Estimated by a model fitted to DFT

Within surrogate r2SCAN+rVV10, the Re(0001)/ZrSiO4(101) interface (remark: this method failed a lab check: a work of adhesion's change between two substrates) is found to have an ideal work of separation (W_sep) of 1.26 J m-2. a Rh(100)/PtGeSe(010) stack was studied in surrogate r2SCAN+rVV10 (remark: this method failed a lab check: work of separation), where its separation work equals 2.56 J m-2. Within surrogate r2SCAN+rVV10, Fm-3m TaC(100) on F-43m InSb(110) (remark: this method failed a lab check: work of separation) is found to have a separation work of 0.8 J m-2. Within surrogate r2SCAN+rVV10, a TaTe4(100)/Ba3P2O8(0001) stack (remark: this method failed a lab check: work of separation) is found to have a separation work of 0.29 J m-2.